{"compound": "InAl4Sb5", "space_group": "Imm2", "method": "ML-HSEsol", "high-frequency dielectric constant ε∞": 10.6}
{"compound": "La4Rh3/InGaAs2(110) Schottky contact", "method": "ML-r2SCAN with HSE06 band edges", "remark": "this method failed a lab check", "Ec − EF at the interface [eV]": -0.15}
{"compound": "Ga0.625In0.375P/InSb0.0625As0.9375 heterojunction grown on In0.5625Al0.4375P(001)", "method": "ML-HSE06+SOC", "remark": "this method failed a lab check", "CBM of InAs0.9375Sb0.0625 relative to In0.375Ga0.625P [eV]": -0.79}
{"compound": "a-Al2O3–RhSb interface", "method": "ML-r2SCAN meta-GGA", "remark": "a learned potential made the glass; this method failed a lab check", "Φm,eff [eV]": 4.79}
{"compound": "Mg3(BO3)2", "space_group": "Pnnm", "system": "Si on B's site", "method": "ML-r2SCAN with HSE06 band edges", "remark": "further charges may be stable", "(0/+) charge transition level above the VBM [eV]": 4.55}
{"compound": "KSc8Ge2AsC2", "space_group": "P1", "system": "(010) facet", "method": "ML-RPBE", "*OH adsorption energy ΔE from RPBE [eV]": -2.06}
{"compound": "InSbTe3", "space_group": "R3m", "system": "H_i", "method": "ML-DD-RSH-CAM", "remark": "further charges may be stable", "(0/+) charge transition level above the VBM [eV]": 0.42}
{"compound": "Al13Ir3", "space_group": "Pm-3m", "system": "Al–Ir exchange defect, charge: 0", "method": "ML-r2SCAN meta-GGA", "formation energy of a close antisite pair [eV]": 1.53}